| crystal | space group | system | method | remark | result |
|---|---|---|---|---|---|
| NiWO₃ (nickel tungsten oxide) | C2/c, No. 15 | - | ML-HSE06 | - | predicted E_g^dir 1.71 eV |
| RbTlPb₂I₄Br₂ | R3, No. 146 | - | ML-r2SCAN+rVV10 | - | predicted smallest same-k valence-to-conduction gap with SOC 1.34 eV |
| GaAs (gallium arsenide) | F4̄3m, No. 216 | Fe-on-Ga substitution (FeGa), in the growth that favours it most | ML-r2SCAN with HSE06 band edges | further charges may be stable | defect formation energy at the valence band maximum (q = 0) 0.97 eV |
| Pt(001) coating on MoSi₂(110) (molybdenum disilicide structure) | - | - | ML-r2SCAN+rVV10 | this method failed a lab check | adhesion energy W_ad (capped at twice the metal's surface energy) 4.81 J/m2 |
| Ti3ScN | Cmcm | - | ML-r2SCAN | - | Poisson's ratio σ 0.260 |
| Th₈Se₈S₇O | Cmcm, No. 63 | - | ML-r2SCAN | - | predicted energy gap including spin-orbit interaction 1.57 eV |
| Pt₂NiGe (platinum nickel germanide) | F4̄3m, No. 216 | - | ML-r2SCAN | - | DOS at the Fermi level 0.586 per eV per atom |
| Ge6Te5Se | C2/m | - | ML-r2SCAN+rVV10 | - | Pugh ratio (K/G) 1.244 |
| AgPF₆ | P6₃/mcm, No. 193 | - | ML-DD-r2SCANH with spin-orbit coupling | - | E_g^dir − E_g (DD-r2SCANH) 0.033 eV |
| LiMgAlSe₃ (lithium magnesium aluminum selenide) | Cm, No. 8 | at 300 K | ML-r2SCAN | - | % of heat-carrying phonon scattering from 4ph processes 13.3 |
| K₂TiCr₂PbF₁₁ | Pnma, No. 62 | - | ML-r2SCAN+U | - | energy separation to the next valence band of the same spin 0.001 eV |
| BaPdEr₂ intermetallic | P4/nmm, No. 129 | - | ML-LDA | - | ρ_calc 8.15 g/cm^3 |
| Im3̄m As(111)/Fd3̄m YPt₂(110) interface, lattice match 3 | - | - | ML-r2SCAN+rVV10 | - | interfacial contact potential 0.16 eV |
| CaLa₂Co₄Al₂ intermetallic | C2/m, No. 12 | - | ML-r2SCAN | - | longitudinal wave velocity 4.25 km s⁻¹ |
| NaHg₃F₇ (sodium mercury fluoride) | C2/m, No. 12 | - | ML-r2SCAN | - | predicted smallest same-k valence-to-conduction gap with SOC 1.69 eV |
| ordered Pt₃Ge₀.₂₅Sn₀.₇₅ | P4/mmm, No. 123 | - | ML-r2SCAN | - | reflectance at a wavelength of 450 nm 61.0 % |